Estimated by a model fitted to DFT

crystal & symmetry & system & theory & result \\
\hline
quartz (SiO2) & P3221 & F interstitial paired with interstitial Na & ML-predicted HSE06 & binding energy (positive if they attract) (F_i(-1) + Na_i(+1) → F_i–Na_i(0)) 1.41 eV \\
Cu2O & Pn-3m & Re on Cu's site next to a vacancy of O & ML-HSE06 & charge-conserving binding energy for Re_Cu(0) + v_O(0) → Re_Cu–v_O(0) 0.19 eV \\
tungstenite (WS2) & P63/mmc & 1NN complex of Ge on the W sublattice with Al on the W sublattice & ML-estimated HSE06 & energy lowering upon pairing, Al_W(-1) + Ge_W(0) → Al_W–Ge_W(-1) 0.09 eV \\
alpha-GaN & - & molybdenum substituting for gallium paired with antimony on the gallium site & estimated HSE06 & neutral binding energy 0.52 eV \\